{"compound": "Pb2Na2O3", "space_group": "I213, #199", "method": "ML-HSE06 hybrid DFT", "static dielectric constant": 10.7}
{"compound": "Mg2ZnO2Cl2", "space_group": "C2/m", "method": "ML-HSEsol", "static dielectric constant": 9.5}
{"compound": "ZnInBSe4", "space_group": "I-4", "method": "ML-r2SCAN and r2SCAN+rVV10", "static dielectric constant": 10.0}
{"compound": "Cd2MgO3", "space_group": "Cmc21, #36", "method": "ML-r2SCAN and r2SCAN+rVV10", "static dielectric constant": 8.6}
{"compound": "Cu2Ca2As2SeO11", "space_group": "P1, #1", "method": "ML-r2SCAN and HSE06", "static dielectric constant": 10.1}
{"compound": "BaCu2Si2O7", "space_group": "Pnma", "method": "ML-r2SCAN and HSE06", "static dielectric constant": 8.2}
{"compound": "C22H36N2O8S2", "space_group": "P-1", "method": "ML-r2SCAN meta-GGA", "static dielectric constant": 3.83}
{"compound": "ScGa4N5", "space_group": "R3m", "method": "ML-r2SCAN and HSE06", "static dielectric constant": 10.6}